Predictions of a model fitted to DFT for real and hypothetical materials:

[ML-r2SCAN] Ba₂₆TmO₂₆N (P-31m), (11-20) surface plane, from the bulk band edges (remark: 4f levels left out): valence band maximum below the vacuum level = 2.02 eV
[ML-HSE06] CaWO₄ (I4₁/a), (112) surface plane, from the bulk band edges: valence band maximum below the vacuum level = 8.73 eV
[ML-r2SCAN] YSiO₃F (P-62c), (20-23) surface plane, from the bulk band edges: valence band maximum below the vacuum level = 7.73 eV
[ML-r2SCAN] La₆MoO₁₂ (R-3), (21-34) surface plane, from the bulk band edges: valence band maximum below the vacuum level = 5.07 eV
[ML-HSE06] Ca₂NbO₃N (P3), (0001) surface plane, from the bulk band edges: valence band maximum below the vacuum level = 4.69 eV
[ML-r2SCAN] Ca₄ZrN₄ (P-1), (01-1) surface plane, from the bulk band edges: valence band maximum below the vacuum level = 2.56 eV
[ML-HSE06] MgIrF₆ (R-3), (01-12) surface plane, from the bulk band edges: valence band maximum below the vacuum level = 9.23 eV
[ML-HSE06] RbB₅O₈ (P2₁/c), (100) surface plane, from the bulk band edges: valence band maximum below the vacuum level = 8.59 eV